{"formula": "cubic BN (110) contacted by monoclinic TaSb₂ (10-1)", "xc": "ML-r2SCAN+rVV10 with HSE06 band edges", "remark": "this method failed a lab check", "Schottky barrier height for electrons [eV]": 2.97}
{"formula": "tetragonal AlInAs₂ (001) [zincblende (100)] contacted by tetragonal YSi₂ (001)", "xc": "ML-r2SCAN+rVV10 with HSE06 band edges", "remark": "this method failed a lab check", "Schottky barrier height for electrons [eV]": 0.78}
{"formula": "tetragonal Bi₂O₂Se (101) contacted by α-W (110)", "xc": "ML-r2SCAN+rVV10 with HSE06 band edges", "remark": "this method failed a lab check", "Schottky barrier height for electrons [eV]": -0.65}
{"formula": "tetragonal HfO₂ (101) contacted by hexagonal Ta₅N₆ (0001)", "xc": "ML-r2SCAN+rVV10 with HSE06 band edges", "remark": "this method failed a lab check", "Schottky barrier height for electrons [eV]": 1.60}
{"formula": "orthorhombic Ba₃P₄ (110) contacted by tetragonal Mo₅Si₃ (100)", "xc": "ML-r2SCAN+rVV10 with HSE06 band edges", "remark": "this method failed a lab check", "Schottky barrier height for electrons [eV]": 0.31}
{"formula": "NaCl-type HoN (100) contacted by tetragonal Nb₂₁S₈ (110)", "xc": "ML-r2SCAN+rVV10 with HSE06 band edges", "remark": "this method failed a lab check; 4f levels left out", "Schottky barrier height for electrons [eV]": -0.22}
{"formula": "2H-AgAlO₂ (10-10) contacted by tetragonal MoSi₂ (001)", "xc": "ML-r2SCAN+rVV10 with HSE06 band edges", "remark": "this method failed a lab check", "Schottky barrier height for electrons [eV]": 0.75}
{"formula": "cubic AlAs (110) contacted by hexagonal Zr (10-11)", "xc": "ML-r2SCAN+rVV10 with HSE06 band edges", "remark": "this method failed a lab check", "Schottky barrier height for electrons [eV]": 0.67}
{"formula": "P63/mmc NbSe2(0001) on F-43m GaP(110)", "xc": "ML-r2SCAN+rVV10 with HSE06 band edges", "remark": "this method failed a lab check", "Schottky barrier height for electrons [eV]": 1.54}
{"formula": "GdS (010) [Pnnm] contacted by cubic AuZn (111)", "xc": "ML-r2SCAN+rVV10 with HSE06 band edges", "remark": "this method failed a lab check; 4f levels left out", "Schottky barrier height for electrons [eV]": 0.94}
{"formula": "tetragonal BiOBr (001) contacted by α-Al (111)", "xc": "ML-r2SCAN+rVV10 with HSE06 band edges", "remark": "this method failed a lab check", "Schottky barrier height for electrons [eV]": -0.47}
{"formula": "tetragonal Tb₂O₂Te (103) contacted by fcc Pt (111)", "xc": "ML-r2SCAN+rVV10 with HSE06 band edges", "remark": "this method failed a lab check; 4f levels left out", "Schottky barrier height for electrons [eV]": 1.10}